CaSr2FeH8 (space group #164), 300 K / ML-r2SCAN / lattice thermal conductivity (c): 7 W/(m K)
NaCd2InTe4 (space group #121), 300 K / ML-r2SCAN+rVV10 / lattice thermal conductivity (c): 1.3 W/(m K)
NbV3Zn8N12 (space group #36), 300 K / ML-r2SCAN / lattice thermal conductivity (c): 21 W/(m K)
In2AlSb3 (space group I-4m2), at 300 K / ML-r2SCAN+rVV10 / lattice thermal conductivity (c): 9 W/(m K)
Sr2MnWO6 (space group #14), 300 K / ML-r2SCAN+U / lattice thermal conductivity (c): 3.0 W/(m K)
Cr(SeO4)F (space group #15), 300 K / ML-r2SCAN+U / lattice thermal conductivity (c): 7 W/(m K)
Ba3GaAsO7 (space group #107), 300 K / ML-r2SCAN+U / lattice thermal conductivity (c): 2.1 W/(m K)
Te2S3F2 (space group P-1), at 300 K / ML-r2SCAN+rVV10 / lattice thermal conductivity (c): 1.4 W/(m K)
SmGeBiC2O8 (space group #26), 300 K / ML-r2SCAN / lattice thermal conductivity (c): 1.4 W/(m K)
NaInTe2 (space group #140), 300 K / ML-r2SCAN+rVV10 / lattice thermal conductivity (c): 1.4 W/(m K)
YZnPO (space group #166), 300 K / ML-r2SCAN / lattice thermal conductivity (c): 6 W/(m K)
KMg2AlSe4 (space group #121), 300 K / ML-r2SCAN+rVV10 / lattice thermal conductivity (c): 2.2 W/(m K)